Learned estimates of DFT results for real and hypothetical materials (not calculations):

## TiCu<sub>3</sub>Te<sub>2</sub> in C2/m, neutral Cu-site vacancy, Cu-rich
ML-r2SCAN meta-GGA results
formation energy: -0.21 eV